Crystal	Space group	Case	Theory	Remark	Formation energy with Fermi level at valence band top (charge -1) [eV]
SrBe2N2	P-3m1, #164	v_{Be} center, in the growth limit that most favours this defect	ML-r2SCAN with HSE06 band edges	further charges may be stable	4.0
Cd3Se2S	Cc, #9	In_{Cd} center, in the growth limit that most favours this defect	ML-r2SCAN+rVV10 with HSE06 band edges	further charges may be stable	3.2